ML estimates for real and hypothetical materials.

With ML-r²SCAN+rVV10, we obtain for Cu₂GeTeS₄ (I4/m, tetragonal) a shear modulus of 24.8 GPa. With ML-r²SCAN with HSE06 band edges, we obtain for the AlP(001)–Zr₂Si interface (remark: this method failed a lab check) an electron barrier of 0.50 eV. Calculations on a stack with a mixed oxide of aluminum (50%) and protactinium (50%) between amorphous SiO₂ and amorphous HfO₂ with ML-r²SCAN (remark: a learned potential made the glass; this method failed a lab check; the HfO2 is largely crystalline) yield a threshold shift of -0.006 V. Calculations on the interface of AlAsSb (Sb fraction 0.5) with InAsP (P fraction 0.3125), pseudomorphic on In₀.₈₇₅Ga₀.₁₂₅P(110) with ML-HSE06 with spin–orbit coupling (remark: this method failed a lab check) yield a hole barrier from the first layer into the second of -0.04 eV. Calculations on a neutral Se vacancy in CuAl3Ru4(BSe3)8 (R-3) (Se-rich) with ML-r²SCAN yield a defect formation energy of 1.83 eV. Calculations on non-crystalline SnSrZnOx (Sn:Sr:Zn = 59:34:7) with ML-r²SCAN+rVV10 (remark: a learned potential made the glass) yield a density of 5.73 g/cm³. With ML-HSE06 with spin–orbit coupling, we obtain for In0.5Al0.1875Ga0.3125As/CdSe on Hg0.1875Cd0.8125S(110) (remark: this method failed a lab check) an electron barrier from the first layer into the second of -0.19 eV. With ML-r²SCAN, we obtain for Ba solute in Pt at 850 K a free energy of segregation to grain boundaries of -1.91 eV. With ML-r²SCAN, we obtain for a stack with a mixed oxide of barium (75%) and aluminum (25%) between amorphous SiO₂ and amorphous HfO₂ (remark: a learned potential made the glass; this method failed a lab check; the HfO2 is largely crystalline) a threshold shift of -1.076 V. With ML-r²SCAN, we obtain for a dilute Pt impurity in lanthanum (La) (Fm-3m, cubic) a heat of solution from its element of -1.72 eV. Calculations on Ir vacancy in Sn3Ir2S3 (R-3) with ML-r²SCAN with HSE06 band edges (remark: further charges may be stable) yield a transition level above valence band (0/-1) of 0.24 eV. Calculations on P213 ZrOS(100) on R-3m SrSn2As2(0001) with ML-r²SCAN+rVV10 (remark: this method failed a lab check) yield a work of separation of 0.87 J/m². Calculations on a chlorine-on-oxygen substitution (ClO) in Cu₂Y₂O₅ (P6₃/mmc, hexagonal) (at the chemical potential limit most favorable to the defect) with ML-r²SCAN with HSE06 band edges (remark: further charges may be stable) yield a formation energy with Fermi level in mid gap of 1.71 eV. Calculations on the (102) surface of NaBe2GaTe4 (I-42m) with ML-r²SCAN+rVV10 yield an ionization energy of 5.32 eV. Calculations on the (110) facet of Ga₅Cu₃Y₂ (P-4m2, tetragonal) with ML-r²SCAN yield a work function of 4.01 eV. Calculations on Zn₃Pd₂La (P6/mmm, hexagonal) with ML-r²SCAN yield a plasma frequency of 5.49 eV. Calculations on non-crystalline silicon aluminum oxide (Al/(Si+Al) = 0.2) with ML-r²SCAN (remark: a learned potential made the glass) yield a formation energy of -2.93 eV/atom. Calculations on Au₄Cd₄Ta₂Zr₁₄Ca₅ (Pmmm, orthorhombic) with ML-r²SCAN yield a bulk modulus of 78 GPa. With ML-r²SCAN, we obtain for WIrAl₄Ba₂ (Cmcm, orthorhombic) a plasma frequency of 2.60 eV. Calculations on NiSrH₃ (Pm-3m, cubic) with ML-r²SCAN yield an energy of formation of -0.47 eV/atom. With ML-r²SCAN, we obtain for the (100) facet of NbRhBaO₆ (C2, monoclinic) (from the bulk band edges) an ionization energy of 4.41 eV. With ML-vdW-DF3-opt2, we obtain for Sc₂TeSe₂ (I4cm, tetragonal) an energy of formation of -1.55 eV/atom. With ML-PBEsol with spin–orbit coupling, we obtain for Ni₂SbSn (Fm-3m, cubic) a phonon-limited resistivity at 300 K of 13.7 μΩ cm. Calculations on the (001) facet of Ga₂Mg₂BaN₄ (Cm, monoclinic) with ML-r²SCAN yield an ionization energy of 2.43 eV. Calculations on the interface of Sr₀.₅Ca₀.₅SnO₃ with KTaO₃, pseudomorphic on K₀.₅Ag₀.₅TaO₃(001) with an ML model of a dielectric-dependent hybrid with spin–orbit coupling (remark: this method failed a lab check) yield an electron barrier from the first layer into the second of -0.49 eV. With ML-r²SCAN+rVV10 with HSE06 band edges, we obtain for a titanium-on-aluminum substitution (TiAl) in Al₂SiTe (I-42d, tetragonal) (remark: further charges may be stable) a transition level above valence band (0/-1) of 1.35 eV. With ML-r²SCAN, we obtain for Sr9Ge6P16 (R3) a bulk modulus of 49.7 GPa. Calculations on the (109) surface of LaAu2Zn2 (I4/mmm) with ML-r²SCAN yield a work function of 3.68 eV. Calculations on PdBaNaH₃ (P6₃/mmc, hexagonal) with ML-r²SCAN yield a mean electron mass of 0.62 m_e. With ML-r²SCAN+rVV10 with HSE06 band edges, we obtain for MoTe₂ monolayer/Zn(10-10) (remark: this method failed a lab check) an electron barrier of 0.61 eV. Calculations on P4/nmm BaHBr(001) on Fd-3m Si(100), fit 2 with ML-r²SCAN+rVV10 (remark: this method failed a lab check) yield a work of separation of 0.43 J/m². Calculations on ZnBa₃Ge₅O₁₄ (P321, trigonal) (T/K = 300) with ML-r²SCAN yield an isotopically pure lattice thermal conductivity of 2.56 W/(m K).